# Machine-learning estimates (not first-principles results)

| Crystal | Symmetry | System | Functional | Remark | Result |
|---|---|---|---|---|---|
| Cs2RbUF8 | I-4m2 | - | ML-r²SCAN+U shifted to the HSE06 gap | - | refractive index at 589 nm (across c) 1.53 |
| Gd2Lu2O4PoF2 | C2221 | - | ML-HSE | - | lead of parallel spins over the best other order -4 meV per magnetic atom |
| Sc4Ru2PdIn | R-3m | - | ML-r²SCAN | - | least unscreened plasma energy over polarisations 3.68 eV |
| MgSeO4 | Cmcm | O interstitial (O_i), under the most favorable growth conditions for the defect | ML-r²SCAN with HSE06 band edges | further charges may be stable | formation energy with Fermi level at valence band top (charge +2) 1.65 eV |
| KInP2S7 | C2 | - | ML-r²SCAN | - | hole polaron mass 3.30 m_e |
| NbO(PO4) | P-1 | - | ML-r²SCAN+U | - | vibrational free energy (600 K) -4 meV/atom |
| CuAu(101) on Ga2O3(01−12) (corundum structure) | - | - | ML-r²SCAN+rVV10 | this method failed a lab check | work of adhesion (at most twice the metal's surface energy) 1.25 J/m² |
| TlVH2Cl8 | C2/m | - | ML-r²SCAN+rVV10 shifted to the HSE06 gap | - | efficiency of an ideal solar cell 0.5 μm thick by direct absorption 20.8 % |